Estimates for ideal, clean interfaces

In(101) on Zr-ended Zr2SnC(0001) (211 MAX structure) was studied in estimated r2SCAN+rVV10 (remark: this method has passed no lab check, and failed one on pairs that react), where its work of separation equals 3.13 J m-2.

cobalt(0001) in contact with calcium molybdate (001) (scheelite type) was studied in estimated r2SCAN+rVV10 (remark: this method failed a lab check: a work of adhesion's change between two substrates), where its work of separation equals 1.09 J m-2.

fcc platinum(100) grown on hexagonal titanium(0001) was studied in estimated r2SCAN+rVV10, where its work of separation equals 6.73 J m-2.

P6/mmm ScB2(10-11) on P42/mnm MgTa2O6(100) was studied in estimated r2SCAN+rVV10 (remark: this method failed a lab check: work of separation), where its work of separation equals 1.75 J m-2.